{"formula": "YOF(0001)–Na(110) interface", "xc": "ML-r2SCAN+rVV10 with HSE06 band edges", "barrier height ΦBn [eV]": 1.3}